Estimates, from a fitted model

For each compound: ML-estimated enthalpy of formation [eV/atom]; ML-estimated Young's modulus [GPa]; ML-estimated bulk modulus [GPa]; ML-estimated total thermal conductivity [W/(m K)]; ML-estimated linear thermal expansivity [10⁻⁶/K]
BaB2I8 = -0.64, 13.4, 11, 0.55, 29.4
Cd1 Ga3 = 0.00, 51, 54, 45.1, 22.2
LaAl<sub>0.12</sub>Ni<sub>4.88</sub> = -0.27, 162, 140, 32.4, 12.0
CsNaS2 = -1.1, 24.0, 19, 0.75, 29.8
Al2 C7 Hf1 Nb2 = -0.35, 315, 210, 13.6, 6.9
Ag2 O2 Tl1 = -0.43, 42.8, 66, 2.03, 15.7
InCo2 = 0.06, 128, 140, 16.5, 15.4
Ba3P2 = -1.2, 42.5, 34, 0.98, 15.9
Al1 F1 O4 Si1 Zn1 = -3.0, 191, 140, 4.43, 6.9
Ge1 Mo1 O4 = -2.0, 278, 220, 7.6, 5.7
Cd3GeO2(PO4)2 = -2.1, 105, 100, 1.98, 7.3
Cl3 Na1 Sr1 = -2.6, 31.8, 26, 1.24, 32.4
Ba2La2Lu4S11 = -2.4, 86, 68, 1.12, 11.8
Al1 Ba4 N3 O1 = -1.4, 62, 59, 1.05, 13.9
Rb<sub>0.97</sub>Cs<sub>0.03</sub>ReO<sub>4</sub> = -1.9, 23.7, 19, 1.68, 40.2
InS<sub>0.4</sub>O<sub>0.6</sub>I = -1.0, 29.0, 21, 1.20, 17.8
Cr<sub>1.5</sub>V<sub>1.5</sub>B<sub>2</sub> [Pnma] = -0.63, 480, 260, 39.0, 7.5
Pb1 S3 = -0.32, 38.2, 28, 1.34, 17.8
Mo2O7W = -2.1, 230, 200, 6.8, 5.4
Cl3 Cu1 = -0.59, 19.0, 13, 1.68, 27.7
Al1 Ta1 = -0.29, 235, 180, 26.1, 8.0
K2 S4 Se1 = -0.71, 22.6, 16, 1.04, 32.7
La3Pt3O11 [Pn-3] = -2.1, 163, 170, 5.1, 8.4
TbAgS2 = -1.5, 66, 64, 0.98, 12.5